Estimates, from a fitted model

# ML-estimated forbidden gap [electron-volts]; ML-estimated total thermal conductivity [W/mK]; ML-estimated ε_0; ML-estimated highest optical phonon frequency [cm-1]
InBi(SeO3)3: 3.9, 1.2, 18, 848
Na2SrReSe4: 1.3, 1.1, 11, 284
Be0.3Mn0.7GeN2: 2.9, 8, 12, 889
CdTe0.99S0.01: 1.5, 3.8, 10, 179
Nd0.94La1.06SO2 (P-3m1): 4.2, 5.1, 17, 432
CrHgO4 (C2/m): 2.3, 2.1, 10, 939
Na2La2Si3O10: 6.5, 2.1, 10, 1008
B0.512Al0.128In0.13Ga0.23N: 4.1, 7.5, 10, 1197
Pd0.295Ni2.655SbSe4: 0.53, 6.7, 24, 263
GaS3SeTlZn2: 2.5, 1.4, 13, 369
Eu0.88As1.12Te3: 0.51, 0.8, 28, 206
RbOsO3: 0.19, 4.9, 30, 674
Rb2CaSiSe5: 2.7, 0.61, 9, 479
PbCr0.75W0.25Se4: 0.73, 0.8, 26, 320
Na0.94Cs0.06I: 5.7, 1.1, 7.0, 126
Ga0.99Hg0.01P0.99Se0.01: 2.2, 33, 11, 377
Cd3O10STe2: 4.2, 1.2, 11, 969
Zn0.66Cd0.44Ge0.03Sn0.97Cu1.85S4.1: 1.4, 2.7, 11, 361
Ir1.9Pt0.1O3 (R-3c): 1.6, 15, 12, 680
MgSe0.5S0.5: 4.7, 4.5, 14, 296
RbTi0.45W1.55O6: 3.3, 1.4, 26, 1022
Pr2SiSeO4: 3.2, 2.3, 15, 873
Cu5.29GaIr0.71O8: 1.1, 4.0, 13, 678
Bi2PS: 0.44, 1.5, 45, 336
AgB6: 1.9, 32, 10, 1111
Ho3Lu2Co3O12: 1.9, 3.0, 15, 698
Fe4B6SO12: 3.0, 6.6, 8, 1187
InP0.51As0.49: 0.9, 19, 14, 314
ZnAg2Si4O4P4: 1.9, 2.3, 11, 886
Ba2Lu2WSe4S4: 1.6, 0.75, 15, 387
RbSbP2S6: 2.8, 0.9, 13, 567
Cs0.6Rb1.4InAgBr6: 2.6, 0.38, 9, 210